Machine-learning estimates, not calculations

cubic NaBr(100) covered by cubic ZnAl2O4(100) by ML-r2SCAN+rVV10 → work of separation 0.89 J/m²
tetragonal K2HgO2(110) covered by rhombohedral Bi2Se3(0001) by ML-r2SCAN+rVV10 → work of separation 0.28 J/m²
orthorhombic GeSe(001) covered by rhombohedral PrAlO3(10-14) by ML-r2SCAN+rVV10 → work of separation 0.51 J/m²
C2/m Ni3Sn4(001) on Pnnm CrB4(100) by ML-r2SCAN+rVV10 → work of separation 3.51 J/m²
I222 Ag2BaSnSe4(001) on C2/c GdNbO4(010) by ML-r2SCAN+rVV10 → work of separation 0.51 J/m²
cubic KF(100) covered by orthorhombic TlF(100) by ML-r2SCAN+rVV10 → work of separation 0.25 J/m²
Fd-3m LaRh2(110) on Pna21 ZnGeN2(010) by ML-r2SCAN+rVV10 (remark: this method failed a lab check: work of separation) → work of separation 2.49 J/m²
hexagonal V2AlC(0001) covered by orthorhombic CrB(021) by ML-r2SCAN+rVV10 → work of separation 6.88 J/m²
orthorhombic GeSe(100) covered by trigonal Ta2N(10-10) by ML-r2SCAN+rVV10 (remark: this method failed a lab check: work of separation) → work of separation 2.32 J/m²
Fm-3m PtIn2(111) on R32 Ni3S2(01-12) by ML-r2SCAN+rVV10 → work of separation 2.09 J/m²
trigonal Mg4Nb2O9(0001) covered by hexagonal TaB2(0001) by ML-r2SCAN+rVV10 (remark: this method failed a lab check: work of separation) → work of separation 2.94 J/m²
orthorhombic InGaN2(010) [wurtzite (10-10)] covered by cubic BeTe(110) by ML-r2SCAN+rVV10 → work of separation 1.95 J/m²
cubic InP(110) covered by cubic BeS(110) by ML-r2SCAN+rVV10 → work of separation 0.28 J/m²
trigonal La2O3(0001) covered by hexagonal Ti2GaC(0001) by ML-r2SCAN+rVV10 (remark: this method failed a lab check: work of separation) → work of separation 2.21 J/m²
orthorhombic YGe(111) covered by tetragonal In(101) by ML-r2SCAN+rVV10 → work of separation 1.3 J/m²
tetragonal ZnGeP2(110) covered by cubic FeSi(110) by ML-r2SCAN+rVV10 → work of separation 2.11 J/m²
tetragonal BaO2(001) covered by cubic YIr2(110) by ML-r2SCAN+rVV10 (remark: this method failed a lab check: work of separation) → work of separation 3.25 J/m²
cubic ScPtSb(110) covered by orthorhombic MoO3(100) by ML-r2SCAN+rVV10 → work of separation 1.37 J/m²
trigonal CaI2(0001) covered by monoclinic As2Te3(001) by ML-r2SCAN+rVV10 → work of separation 0.19 J/m²
Fm-3m Co2MnSi(110) on Pm-3n V3Ge(110) by ML-r2SCAN+rVV10 → work of separation 4.72 J/m²
rhombohedral CdCN2(01-12) covered by tetragonal InGaAs2(100) [zincblende (110)] by ML-r2SCAN+rVV10 → work of separation 0.46 J/m²
Ga(010) on Ti-ended Ti2AlC(0001) (211 MAX structure) by ML-r2SCAN+rVV10 (remark: this method has passed no lab check, and failed one on pairs that react) → work of separation 3.79 J/m²
hexagonal Zr(0001) covered by hexagonal MoP(0001) by ML-r2SCAN+rVV10 → work of separation 5.48 J/m²
cubic Cu3VSe4(110) covered by cubic Au(110) by ML-r2SCAN+rVV10 (remark: this method failed a lab check: work of separation) → work of separation 1.15 J/m²
SnSe(100) [Pnma] covered by orthorhombic Cu3Sn(100) by ML-r2SCAN+rVV10 (remark: this method failed a lab check: work of separation) → work of separation 0.67 J/m²
cubic Nb3Te(100) covered by cubic V(110) by ML-r2SCAN+rVV10 → work of separation 4.13 J/m²
cubic ZnSe(110) covered by tetragonal PbClF(001) by ML-r2SCAN+rVV10 → work of separation 0.23 J/m²
cubic TiIr3(100) covered by tetragonal CuMnAs(100) by ML-r2SCAN+rVV10 → work of separation 4.12 J/m²
hexagonal HfB2(10-11) covered by tetragonal TiH2(101) by ML-r2SCAN+rVV10 → work of separation 2.75 J/m²
cubic DyH2(111) covered by cubic HoRh(111) by ML-r2SCAN+rVV10 → work of separation 2.05 J/m²
cubic MgAl2O4(111) covered by monoclinic MoO2(010) by ML-r2SCAN+rVV10 (remark: this method failed a lab check: work of separation) → work of separation 1.62 J/m²
Ga(010) on MoSi2(001) (molybdenum disilicide structure) by ML-r2SCAN+rVV10 (remark: this method has passed no lab check, and failed one on pairs that react) → work of separation 2.15 J/m²